Estimated by a model fitted to DFT

* BaAg2(121)/Ni2Si(001): estimated r2SCAN+rVV10 work of separation 2.12 J/m²
* Pm-3m HoRh(110) on R-3m B6P(10-11): estimated r2SCAN+rVV10 (remark: this method failed a lab check: work of separation) work of separation 3.32 J/m²
* Ti4O5(101)/TaAs(001): estimated r2SCAN+rVV10 work of separation 3.59 J/m²
* FeSn(0001)/HoAuSn(110): estimated r2SCAN+rVV10 (remark: this method failed a lab check: work of separation) work of separation 2.43 J/m²
* Ag(100)/BaTiF6(01-12): estimated r2SCAN+rVV10 (remark: this method failed a lab check: work of separation) work of separation 0.42 J/m²
* Ba3SnO(100)/MoO3(100): estimated r2SCAN+rVV10 (remark: this method failed a lab check: work of separation) work of separation 2.38 J/m²
* Ti3Se4(10-10)/Mg(10-10): estimated r2SCAN+rVV10 work of separation 1 J/m²
* Ga(111)/BiAlO3(11-20): estimated r2SCAN+rVV10 (remark: this method failed a lab check: work of separation) work of separation 1.27 J/m²
* PdAs2(100)/Ta2B(001): estimated r2SCAN+rVV10 work of separation 3.79 J/m²
* Pd3S(001)/Mo2B(211): estimated r2SCAN+rVV10 work of separation 3.29 J/m²
* ZrRu(100)/GeAsSe(001): estimated r2SCAN+rVV10 (remark: this method failed a lab check: work of separation) work of separation 2.86 J/m²
* P63/m Nb3Se4(10-10) on R-3m Ba2NF(0001): estimated r2SCAN+rVV10 (remark: this method failed a lab check: work of separation) work of separation 0.76 J/m²